Estimates for ideal, clean interfaces

formula & theory & remark & work of separation W_sep [J/m^2] \\
\hline
film of orthorhombic Pt3Ge2(100) on orthorhombic calcium orthogermanate (100) & ML-r²SCAN+rVV10 & this method failed a lab check: work of separation & 0.92 \\